Machine-learning estimates, not calculations

compound; functional; remark; interface separation energy [J/m^2]
NiS(112̄0) with a RuB₂(110) overlayer; ML-estimated r²SCAN+rVV10; -; 2.25
KZnF₃(110) with a Pd₃Te₂(010) overlayer; ML-estimated r²SCAN+rVV10; this method failed a lab check: work of separation; 0.53
Pm-3n V3Sb(110) on Pnma SrSnO3(001); ML-estimated r²SCAN+rVV10; this method failed a lab check: work of separation; 3.87
CuInS₂(110) with a V₂GaC(0001) overlayer; ML-estimated r²SCAN+rVV10; this method failed a lab check: work of separation; 3.1